- MgAu on 3C-SiC(001): ML-r2SCAN with HSE06 band edges (remark: this method failed a lab check) electron injection barrier 0.5 eV
- c-BN(001) with a Pd3Pb overlayer: ML-r2SCAN with HSE06 band edges (remark: this method failed a lab check) electron injection barrier 3.5 eV
- CuAl on AlN(10-10): ML-r2SCAN with HSE06 band edges (remark: this method failed a lab check) electron injection barrier 2.6 eV
- CdZnTe2(110) with a ScB12 overlayer: ML-r2SCAN with HSE06 band edges (remark: this method failed a lab check) electron injection barrier 0.4 eV